Predictions of a model fitted to DFT for real and hypothetical materials (not simulated directly)

ML-r2SCAN+rVV10 predicts that strontium nitride fluoride [R-3m, rhombohedral] has a shear modulus G of 38 GPa.

ML-r²SCAN gives the Zn-Co-Ni-Ir compound ZnCo2NiIr6 [Pm-3m, cubic] a room-temperature resistivity of 27 uOhm cm.

ML-HSE06 + spin-orbit coupling predicts that the In0.4375Ga0.5625As0.375Sb0.625/InAs1−xPx (x = 0.1875) heterojunction, coherently strained to (110)-oriented AlP (remark: this method failed a lab check) has a valence-band offset (In0.4375Ga0.5625As0.375Sb0.625 minus InAs0.8125P0.1875) of 0.7 eV.

ML-r²SCAN gives the Sc-Zr-In compound Sc3Zr2In4 [C2/m, monoclinic] an ωp of 2.2 eV.

ML-r²SCAN gives barium bismuth titanate [I4/mmm, tetragonal] a hole eff. mass of 1.8 m0.

ML-r2SCAN+rVV10 predicts that cubic GaP(100) grown on trigonal ZrSe2(0001) (remark: this method failed a lab check) has an interfacial work of separation of 0.5 J m⁻².

ML-r²SCAN predicts that the (108) surface of ZrFe4Si3 (zirconium iron silicide) [Amm2, orthorhombic] has a ΔE_ads(NH2) at the r²SCAN level of -1.2 eV.

ML-r2SCAN with HSE06 band edges predicts that a mercury substitutional on oxygen in CsK2Ho(PO4)2 [P-3m1, trigonal] (remark: further charges may be stable; 4f levels left out) has a trap level Et − Ev (0/−1) of 5.1 eV.

ML-r2SCAN+rVV10 gives glassy Ag24As21Se55 (remark: a learned potential made the glass) an E of 27 GPa.

ML-r²SCAN predicts that the (01-12) surface of Ba4Y3F17 (barium yttrium fluoride) [R-3, rhombohedral] has a valence band maximum below the vacuum level of 8.0 eV.

ML-DD-RSH-CAM gives Ga on Ge's site in SrGa2Ge2O8 [P21/c] (remark: further charges may be stable) a trap level Et − Ev (+1/0) of 2.2 eV.

ML-r²SCAN gives the Y-Ag compound YAg [I4_1/amd, tetragonal] an E_form of -0.3 eV per atom.